Task: estimate the ML-DFT-r2SCAN result for the (110) surface of Nb6FeRu5 (space group C2/m).
Answer: WF 4.04 eV

Task: estimate the ML-DFT-PBEsol result for the (10-10) surface of Sc3Sb (space group P63/mmc).
Answer: WF 3.79 eV